Predictions of a model fitted to DFT for possibly hypothetical materials (not calculations):

| crystal | symmetry | theory | predicted energy gap [eV] |
|---|---|---|---|
| Ca₂AgZn₂V₂O₁₂As | Ibca, no. 73 | ML-r²SCAN+U | 2.5 |
| YZn3Ga2 | Immm | ML-DFT (r2SCAN) | 0.0 |
| Pd5Cu2Ge | Pbam | ML-DFT (r2SCAN) | 0.0 |
| lanthanum(III) tungstate | Ia-3d, no. 230 | ML-DFT (r2SCAN) | 5.0 |